Rough figures, taken from calculations and perturbed at random

Q: What does approximate DFT-HSE06 give for a defect pair of an aluminum dopant on a hafnium site and a strontium dopant on a hafnium site in baddeleyite-type hafnia (remark: the host may rearrange around Al_Hf–Sr_Hf(+1); a lower state of Al_Hf–Sr_Hf(+1) may be missing; the host may rearrange around Sr_Hf(+1))?
A: The E$_b$ (($\mathrm{Al_{Hf}}$–$\mathrm{Sr_{Hf}}$)$^{+}$ formed from $\mathrm{Al_{Hf}}^{0}$ + $\mathrm{Sr_{Hf}}^{+}$, positive if bound) is 1.56 eV.